These calculated values have been blurred a little, so none is exact.

With exchange and correlation described by approximate r2SCAN with HSE06 band edges, the Φ_Bn for BePd on GaN(0001) (remark: this method failed its lab check) is 0.48 eV.
Note on P63/mmc PtSb(10-10) on Ibam SiSe2(010) (remark: this method failed a lab check: a barrier's change between two metals on one substrate): Φ_Bn with approximate r2SCAN+rVV10 with HSE06 band edges is about 1.30 eV.
We report the approximate r2SCAN with hybrid band edges conduction band lineup (Zr₀.₆Ti₀.₄O₂ measured from MoS₂) for ML MoS₂ with a Zr₀.₆Ti₀.₄O₂ overlayer (remark: a learned potential made the glass; this method failed its lab check) as about 1.05 eV.
Approximate r2SCAN with HSE06 band edges predicts the Φ_Bn for a ScSi contact on Si(111), with Au segregation (remark: this method failed its lab check) to be 0.6 eV.
The table lists the approximate r2SCAN+rVV10 with HSE06 band edges Φ_Bn for TiAl₃(112) (I4/mmm)/MgB₇(011) (Imma) (remark: this method failed a lab check: a barrier's change between two metals on one substrate) as 1.24 eV.
Modelling HfRu(110) (Pm3̄m)/Ge(110) (Fd3̄m) (remark: this method failed a lab check: a barrier's change between two metals on one substrate) with approximate r2SCAN+rVV10 with HSE06 band edges, one finds that the Φ_Bn is 0.12 eV.
